Output of a DFT surrogate for real and hypothetical materials.

Calculations on CrB on F-terminated diamond(001) with ML-r²SCAN with HSE06 band edges (remark: this method failed a lab check) yield an electron barrier of 1.39 eV.
With ML-r²SCAN with HSE06 band edges, we obtain for IrSi on diamond(001) (remark: this method failed a lab check) an electron barrier of 4.78 eV.
With ML-r²SCAN with HSE06 band edges, we obtain for MoSi2/CdS (10-10) (remark: this method failed a lab check) an electron barrier of 0.23 eV.
With ML-r²SCAN with HSE06 band edges, we obtain for V3Pd/c-BN (110) (remark: this method failed a lab check) an electron barrier of 3.07 eV.
Calculations on YCu5/H-terminated diamond (110) with ML-r²SCAN with HSE06 band edges (remark: this method failed a lab check) yield an electron barrier of 4.32 eV.
With ML-r²SCAN with HSE06 band edges, we obtain for HfOs/Ge (111) (remark: this method failed a lab check) an electron barrier of 0.46 eV.
With ML-r²SCAN with HSE06 band edges, we obtain for TiRh3/3C-SiC (001) (remark: this method failed a lab check) an electron barrier of 0.67 eV.
Calculations on Mg2La/GaAs (001) with ML-r²SCAN with HSE06 band edges (remark: this method failed a lab check) yield an electron barrier of 0.28 eV.
With ML-r²SCAN with HSE06 band edges, we obtain for ErSi on 4H-SiC(000-1) (remark: this method failed a lab check; 4f levels left out) an electron barrier of 2.24 eV.
Calculations on Pt3Ga/ZnO (10-10) with ML-r²SCAN with HSE06 band edges (remark: this method failed a lab check) yield an electron barrier of 0.15 eV.
With ML-r²SCAN with HSE06 band edges, we obtain for ZrH on Si(001) (remark: this method failed a lab check) an electron barrier of 0.23 eV.
Calculations on TaGe2 on H-terminated diamond(111) with ML-r²SCAN with HSE06 band edges (remark: this method failed a lab check) yield an electron barrier of 4.84 eV.